compound	space group	theory	high-frequency dielectric constant
ordered Sr0.5Ba0.5AlSiN3	No. 1	ML-HSE06	4.49